Estimates for ideal, clean interfaces

With surrogate r2SCAN+rVV10, we obtain for orthorhombic ZrGe2 (021) with a tetragonal Pt2Si (112) overlayer a W_sep of 2.34 J/m². Calculations on Pm-3m Pd3Sn(111) on Pm-3m TmAu(110) with surrogate r2SCAN+rVV10 yield a W_sep of 2.9 J/m². Calculations on hexagonal BeO (11-20) with a cubic ScNiBi (110) overlayer with surrogate r2SCAN+rVV10 yield a W_sep of 0.53 J/m². Calculations on face-centered cubic Rh (100) with a tetragonal Hf2Si (211) overlayer with surrogate r2SCAN+rVV10 yield a W_sep of 5.83 J/m². Calculations on cubic Laves phase HfMo2 (111) with a rutile-type RuO2 (110) overlayer with surrogate r2SCAN+rVV10 yield a W_sep of 5.14 J/m². Calculations on Fd-3m LaPt2(100) on Pnma CuSbS2(001) with surrogate r2SCAN+rVV10 (remark: this method failed a lab check: work of separation) yield a W_sep of 2.27 J/m². With surrogate r2SCAN+rVV10, we obtain for Fm-3m Na2Te(111) on Fd-3m Si(111) a W_sep of 0.74 J/m². With surrogate r2SCAN+rVV10, we obtain for orthorhombic ZnSb (001) with an anti-ThCr2Si2-type La2BiO2 (101) overlayer (remark: this method failed a lab check: work of separation) a W_sep of 0.68 J/m². With surrogate r2SCAN+rVV10, we obtain for Fddd TiSi2(010) on P63/mmc Mg(0001) a W_sep of 1.7 J/m². With surrogate r2SCAN+rVV10, we obtain for cubic AuZn (111) with a cubic TiW (111) [bcc (111)] overlayer a W_sep of 4.27 J/m². With surrogate r2SCAN+rVV10, we obtain for orthorhombic BeSiN2 (010) with a cubic Rb2PtCl6 (100) overlayer a W_sep of 0.41 J/m². Calculations on B1 KF (100) with a hexagonal Ru (10-10) overlayer with surrogate r2SCAN+rVV10 (remark: this method failed a lab check: work of separation) yield a W_sep of 0.52 J/m². Calculations on rhombohedral RbHoSe2 (10-14) with a SnSe (100) (Pnma) overlayer with surrogate r2SCAN+rVV10 yield a W_sep of 0.5 J/m². Calculations on cubic CaF2 (110) with a rhombohedral CuAlO2 (01-12) overlayer with surrogate r2SCAN+rVV10 yield a W_sep of 0.77 J/m². Calculations on hexagonal WC (11-20) with an orthorhombic ZrPtGe (001) overlayer with surrogate r2SCAN+rVV10 yield a W_sep of 3.59 J/m². Calculations on Fm-3m Cu(111) on R-3m B13C2(0001) with surrogate r2SCAN+rVV10 yield a W_sep of 3.24 J/m². Calculations on tetragonal Cu2ZnSiTe4 (110) with a hexagonal TiB2 (10-12) overlayer with surrogate r2SCAN+rVV10 (remark: this method failed a lab check: work of separation) yield a W_sep of 2.21 J/m². With surrogate r2SCAN+rVV10, we obtain for cubic LaNi2 (100) with a cubic ScS (100) overlayer a W_sep of 1.78 J/m². Calculations on bct Pa (101) with a trigonal V6C5 (0001) overlayer with surrogate r2SCAN+rVV10 yield a W_sep of 4.75 J/m². With surrogate r2SCAN+rVV10, we obtain for trigonal NiTe2 (0001) with a cubic YSb (100) overlayer a W_sep of 0.61 J/m². Calculations on Ir(001) on MoN(10−10) (δ-MoN structure) with surrogate r2SCAN+rVV10 (remark: this method has passed no lab check, and failed one on pairs that react) yield a W_sep of 3.82 J/m². Calculations on I41/amd WB(001) on Pnnm RuSb2(101) with surrogate r2SCAN+rVV10 (remark: this method failed a lab check: work of separation) yield a W_sep of 2.71 J/m². With surrogate r2SCAN+rVV10, we obtain for 2H delafossite AgAlO2 (10-10) with a cubic AlAs (110) overlayer a W_sep of 1.07 J/m². Calculations on Im-3m Mo(100) on P4/mbm Hf3Si2(111) with surrogate r2SCAN+rVV10 yield a W_sep of 4.68 J/m². With surrogate r2SCAN+rVV10, we obtain for tetragonal BiOI (001) with an orthorhombic ZrPtGe (100) overlayer (remark: this method failed a lab check: work of separation) a W_sep of 1.16 J/m². With surrogate r2SCAN+rVV10, we obtain for rhombohedral Al4C3 (0001) with a tetragonal TaP (001) overlayer (remark: this method failed a lab check: work of separation) a W_sep of 2.51 J/m². With surrogate r2SCAN+rVV10, we obtain for hexagonal LaSeF (10-10) with a cubic AlAs (110) overlayer a W_sep of 0.83 J/m². Calculations on cubic LiBr (100) with a monoclinic Ni3Sn4 (001) overlayer with surrogate r2SCAN+rVV10 (remark: this method failed a lab check: work of separation) yield a W_sep of 0.37 J/m². With surrogate r2SCAN+rVV10, we obtain for hexagonal V2AlC (0001) with a CrSi2-type TaGe2 (0001) overlayer a W_sep of 5.38 J/m². With surrogate r2SCAN+rVV10, we obtain for Pnma Ni2Ge(001) on Pa-3 ZnSe2(110) (remark: this method failed a lab check: work of separation) a W_sep of 2.03 J/m². Calculations on monoclinic GdNbO4 (010) with a tetragonal TaAs (103) overlayer with surrogate r2SCAN+rVV10 (remark: this method failed a lab check: work of separation) yield a W_sep of 0.83 J/m². Calculations on Fm-3m Al(111) on Pm-3m CoGa(110) with surrogate r2SCAN+rVV10 yield a W_sep of 2.71 J/m².